Neural-network predictions for materials that may not exist (not calculations)

- orthorhombic SnAl₂ZnO₅ in Pca2₁: ML-r2SCAN + spin-orbit coupling spin splitting of the valence band 0.21 meV
- BiMg2VO6 in Pnma: ML-r2SCAN + spin-orbit coupling spin splitting of the valence band 0.00 meV